* Ag2AlSbTe4 (space group I-4), Sb migration by the interstitial mechanism, charge: 2, path: the easiest: ML-r2SCAN+rVV10 on a learned potential's paths migration energy ΔE_m 0.4 eV
* Ba4Cr3O10 (space group I4/mmm), (107) surface: ML-DFT (r2SCAN) γ_surf 0.7 J m-2
* Se2Nb3 (space group I4/mmm), (105) facet: ML-DFT (r2SCAN) electron work function 4.0 eV
* CaMn7N16 (space group Pbcm): ML-DFT (r2SCAN) enthalpy of formation -0.2 eV per atom
* MgAl2O4 (space group P4122), Mg on Al's site: ML-r2SCAN with HSE06 band edges (remark: further charges may be stable) acceptor level (−/0) above E_v 1.6 eV
* TiRe (111) (Pm-3m)/Lu2WO6 (001) (P2/c): ML-r2SCAN+rVV10 with HSE06 band edges (remark: this method failed a lab check) Φ_Bn 0.9 eV
* 1L HfS2 on a Cu (111) electrode: ML-r2SCAN+rVV10 with HSE06 band edges (remark: this method failed a lab check) Φ_Bn 0.3 eV
* AgBr (space group P6_3mc), (11-20) facet: ML-r2SCAN+rVV10 γ_surf 0.2 J m-2